Surrogate-model predictions for materials that may not exist:

[ML-r2SCAN+rVV10] monoclinic Li12LaSc3At24 (C2/m, monoclinic): E_f = -1.18 eV per atom
[ML-r²SCAN] trigonal silver aluminum silicide (Ag3AlSi2) (P3, trigonal): E_f = 0.08 eV per atom